None of the values below was calculated or measured; each is a machine-learned estimate of what the named method would yield. Some random noise has been added.

Turning to Pt on Ge's site next to interstitial vanadium in diamond-cubic Ge (Fd-3m), the ML-predicted HSE06 binding energy (positive if they attract) (between neutral defects) amounts to about 1.9 eV.
We consider the Mn-B pair (Mn(Zn)–B(i)) in zinc-blende ZnSe, for which the ML-predicted HSE06 Eb (neutral defects, energy cost of separating the pair) is 2.5 eV.
At the ML-predicted HSE06 level, the trap binding energy (last interstitial only, all species neutral, positive if trapped) for a cluster of one Bi substituted next to a vacancy in diamond cubic Si (Fd-3m) after capturing an extra W atom between lattice sites is 2.7 eV.
Estimated neutral-interstitial binding energy for the C_i defect attached to a vacancy whose nearest neighbours include four B in diamond cubic silicon (Fd3̄m) (ML-predicted HSE06): about 2.86 eV.
[ML-predicted r2SCAN] The work of separation for the Nb(110)/MgF$_2$(101) (rutile structure) interface with Si at 10.5 atoms per nm² (remark: not checked against measurements) is 0.0 J/m^2.
Note on the cadmium–chlorine complex (Cd_Al–Clᵢ) in θ-aluminum(III) oxide (C2/m): binding energy Eb (isolated defects minus complex) for neutral pair from neutral constituents with ML-predicted HSE06 is about 1.99 eV.
We report the ML-predicted HSE06 incremental binding energy (separate cluster and interstitial minus the combined complex, all neutral) for the defect in diamond-cubic Ge (Fd-3m) made by adding Li at an interstitial site to the AsV complex as 1.6 eV.
The ML-predicted r2SCAN+rVV10 number for the relaxed work of separation of the interface between Os(0001) and NiGe(111) (MnP structure) containing Cl at 0.20 monolayer coverage (remark: this method has passed no lab check, and failed one on pairs that react) is 1.4 J/m^2.
Entry for F on Si's site next to Se on Si's site in diamond cubic Si (Fd-3m): ML-predicted HSE06 binding energy (positive if they attract) (between neutral defects) = 2.39 eV.
